Approximate values from a learned model (not first-principles results)

ML-r2SCAN gives the (010) surface plane of LaNiB (#61) a work function of 2.80 eV. ML-r2SCAN gives the (30-31) surface plane of LaYCo2Ni6B2 (#191) a work function of 3.72 eV. ML-r2SCAN predicts that the (0001) surface plane of Ag2CrO2 (#164) has a work function of 4.52 eV. ML-r2SCAN+rVV10 gives the (001) surface plane of YSiI (#12) a work function of 4.25 eV.